Sr2Ir3CuSn4 (P-4m2)
functional: ML-DFT-r2SCAN
reflectance (633 nm): 59 %

Ba3Sn4Ir4PdAu (No. 5)
functional: ML-DFT-r2SCAN
reflectance (633 nm): 50 %

BaIrAg2In (No. 123)
functional: ML-DFT-r2SCAN
reflectance (633 nm): 38 %

LaY2Mg2 (No. 139)
functional: ML-DFT-r2SCAN
reflectance (633 nm): 59 %